Machine-learning estimates, not calculations

ML-predicted HSE06 run on crystalline InGaZnO4, with Ga and Zn ordered in rows, Na_In-S_O pair finished: equilibrium binding energy at the conduction band's bottom = 0.26 eV
surrogate HSE06 run on wurtzite ZnO, tellurium in place of one oxygen atom beside silver at a zinc site (remark: shallow levels aren't counted) finished: location of ε(+4/+3) above the valence band edge = 0.09 eV
estimated HSE06 run on alpha-quartz SiO2 in P3221, nearest-neighbor pair of interstitial Li and an As_Si substitution finished: fixed-charge binding energy (q = +1) = 0.31 eV
ML-HSE06 run on zinc-blende GaAs in F-43m, Te at a site normally held by As and the Ni interstitial side by side finished: binding energy of the complex formed via Te_As(+1) + Ni_i(0) → Te_As–Ni_i(+1) = 0.05 eV
ML-estimated HSE06 run on θ-Al2O3, Cd on Al's site next to Ga on O's site finished: energy gain upon Cd_Al(-1) + Ga_O(-1) → Cd_Al–Ga_O(-2) = -0.39 eV
surrogate HSE06 run on MgO in Fm-3m, 1NN complex of S occupying one O site with a single C interstitial finished: binding energy (positive if they attract) (S_O(0) + C_i(+2) → S_O–C_i(+2)) = 0.78 eV
ML-estimated HSE06 run on polar orthorhombic HfO2, Ni_int in the +3 charge state finished: migration energy = 2.85 eV
ML-r2SCAN run on fluorite CaF2, N on F moving with a neighbouring V_F, q = -1 finished: activation energy for migration = 1.42 eV
ML-estimated HSE06 run on wurtzite GaN, extra Ni atom between lattice sites directly beside Zn at a site normally held by Ga finished: complex binding energy, Zn_Ga(-1) + Ni_i(+2) → Zn_Ga–Ni_i(+1) = 1.51 eV
surrogate HSE06 run on h-BN in P63/mmc, Lu on B's site next to interstitial Fe finished: defect-pair binding energy for Lu_B(0) + Fe_i(+1) → Lu_B–Fe_i(+1) = 0.98 eV
surrogate HSE06 run on rhombohedral LaAlO3, nearest-neighbor pair of Se on the O site and a N atom occupying an O site finished: complex binding energy with E_F at the conduction band's bottom = 0.1 eV
ML-predicted HSE06 run on diamond-cubic Ge, Al-on-Ge substitution and the In_Ge substitutional defect on neighbouring sites (remark: shallow levels aren't counted) finished: transition level above valence band (0/-1) = 0.15 eV
estimated HSE06 run on antiferrodistortive SrTiO3, first-neighbour pair formed by substitutional Na on the Sr site and N occupying one O site (remark: shallow levels aren't counted) finished: (+6/+4) level measured from the valence band maximum = 0.6 eV
surrogate HSE06 run on 3C-SiC in F-43m, S substituting for C next to Sr in place of one Si atom (remark: shallow levels aren't counted) finished: +1/0 charge-state transition energy above the VBM = 0.67 eV
ML-HSE06 run on cubic diamond (C), Cu_i interstitial beside a vacant carbon site (remark: shallow levels aren't counted) finished: -1/-2 thermodynamic level (from VBM) = 4.71 eV
estimated HSE06 run on β-Si3N4, single As atom replacing Si next to a vacant Si site (remark: shallow levels aren't counted) finished: distance of the -1/-2 level below the conduction band = 3.09 eV
surrogate HSE06 run on GaP in F-43m, vacancy-assisted Si on Ga sites (with V_Ga) in the -2 charge state, zinc-blende finished: activation energy for migration = 2.69 eV
ML-predicted r2SCAN run on tetragonal ZrO2, O-site Cl with an adjacent O vacancy, q = +1 finished: hopping barrier for long-range diffusion = 2.57 eV
ML-HSE06 run on zinc-blende ZnSe, Li substituting for Zn in the first coordination shell of Ag at a site normally held by Zn (remark: shallow levels aren't counted) finished: position of the 0/-1 level above the VBM = 0.31 eV
surrogate r2SCAN run on NiSi2, Ag_Ni bound to a nearest-neighbour Ni vacancy, fluorite-type finished: migration enthalpy = 3.45 eV
ML-estimated HSE06 run on HfZrO4 in Pc, Al_Hf-Cd_Hf pair, an ordered alloy (remark: shallow levels aren't counted) finished: location of ε(0/-1) above the valence band edge = 0.91 eV
surrogate r2SCAN run on BeO in P63mc, F on O moving with a neighbouring V_O carrying total charge +1, wurtzite finished: rate-limiting migration barrier = 4.76 eV
estimated HSE06 run on cubic ZnS, nearest-neighbour pair of the O_S substitutional defect and C on the Zn sublattice finished: binding energy associated with C_Zn(+2) + O_S(0) → C_Zn–O_S(+2) = 0.78 eV
estimated HSE06 run on Si2N2O in Cmc21, C at a N site paired with a Na_Si substitution (remark: shallow levels aren't counted) finished: energy of the -2/-3 transition above the valence band top = 4.05 eV
estimated HSE06 run on β-Ga2O3, Mo substituting for Ga paired with the F-on-O substitution at nearest-neighbour distance finished: binding energy for all-neutral constituents = 0.07 eV
ML-HSE06 run on wurtzite AlN in P63mc, Mn at a site normally held by Al adjacent to substitutional Hf on the Al site finished: stabilization energy of the pair in Hf_Al(+1) + Mn_Al(+2) → Hf_Al–Mn_Al(+3) = -1.06 eV
estimated HSE06 run on anatase TiO2 in I41/amd, complex of Zr at a site normally held by Ti and one Ga atom in place of a host O atom at nearest-neighbour separation (remark: shallow levels aren't counted) finished: E(0/-1) − E_VBM = 3.01 eV
surrogate r2SCAN run on SnO2 in P42/mnm, +4 state of interstitial Mn atoms, rutile finished: kinetic barrier to long-range diffusion = 1 eV
estimated HSE06 run on zinc-blende InP in F-43m, 1NN complex of N at a site normally held by P with substitutional Ge on the In site finished: pair binding energy (Ge_In(+1) + N_P(0) + e⁻ → Ge_In–N_P(0)) = -0.09 eV
surrogate HSE06 run on zinc-blende BAs, Al on B's site next to Nb on B's site (remark: shallow levels aren't counted) finished: (+2/+1) level measured from the valence band maximum = 0.49 eV
ML-HSE06 run on In2O3 in Ia-3, Cl_O-V_O pair in charge state +1, bixbyite finished: long-range migration barrier = 2.75 eV
estimated HSE06 run on cuprite Cu2O, In_Cu-N_O pair (remark: shallow levels aren't counted) finished: position of the 0/-1 level above the VBM = 1.99 eV